ML estimates for known or invented materials (not calculations)

Calculations on amorphous Al2O3 with a Ti3Al overlayer with ML-r²SCAN (remark: a learned potential made the glass; this method failed a lab check) yield a metal gate effective work function of 3.74 eV.

With ML-r²SCAN, we obtain for Mn3Zr on amorphous HfO2 (remark: a learned potential made the glass; this method failed a lab check) a metal gate effective work function of 3.65 eV.

Calculations on amorphous HfO2 with a crystalline CuCo overlayer, interfacial oxygen 7 nm⁻² with ML-r²SCAN (remark: a learned potential made the glass; this method failed a lab check) yield a metal gate effective work function of 5.68 eV.

With ML-r²SCAN, we obtain for amorphous HfO2 with a Mo3Ti overlayer (remark: a learned potential made the glass; this method failed a lab check) a metal gate effective work function of 3.78 eV.

With ML-r²SCAN, we obtain for V3Ti on amorphous ZrO2 with 2 O/nm² between them (remark: a learned potential made the glass; this method failed a lab check) a metal gate effective work function of 3.75 eV.

Calculations on amorphous HfO2 with a crystalline RuTa overlayer, interfacial oxygen 4.5 nm⁻² with ML-r²SCAN (remark: a learned potential made the glass; this method failed a lab check) yield a metal gate effective work function of 4.36 eV.

With ML-r²SCAN, we obtain for amorphous HfO2 with a Ta3Pt overlayer (remark: a learned potential made the glass; this method failed a lab check) a metal gate effective work function of 3.80 eV.

With ML-r²SCAN, we obtain for Bi3Sc on amorphous ZrO2 (remark: a learned potential made the glass; this method failed a lab check) a metal gate effective work function of 3.77 eV.

With ML-r²SCAN, we obtain for Hf3Pd on amorphous ZrO2 with 7 O/nm² between them (remark: a learned potential made the glass; this method failed a lab check) a metal gate effective work function of 3.56 eV.

Calculations on amorphous SiO2 with a Bi3Hf overlayer with ML-r²SCAN (remark: a learned potential made the glass; this method failed a lab check) yield a metal gate effective work function of 4.08 eV.

Calculations on amorphous ZrO2 with a Mo3Tc overlayer with ML-r²SCAN (remark: a learned potential made the glass; this method failed a lab check) yield a metal gate effective work function of 4.05 eV.

With ML-r²SCAN, we obtain for amorphous ZrO2 with a largely disordered PdV overlayer, interfacial oxygen 7 nm⁻² (remark: a learned potential made the glass; this method failed a lab check) a metal gate effective work function of 4.43 eV.

With ML-r²SCAN, we obtain for RhLu on amorphous HfO2 (remark: a learned potential made the glass; this method failed a lab check) a metal gate effective work function of 3.57 eV.

With ML-r²SCAN, we obtain for amorphous HfO2 with a PtY overlayer, interfacial oxygen 7 nm⁻² (remark: a learned potential made the glass; this method failed a lab check) a metal gate effective work function of 3.96 eV.

With ML-r²SCAN, we obtain for amorphous Al2O3 with a crystalline Mo3YN4 overlayer, interfacial oxygen 4.5 nm⁻² (remark: a learned potential made the glass; this method failed a lab check) a metal gate effective work function of 4.94 eV.

With ML-r²SCAN, we obtain for amorphous HfSiO4 with a Nb3Pb overlayer (remark: a learned potential made the glass; this method failed a lab check) a metal gate effective work function of 4.36 eV.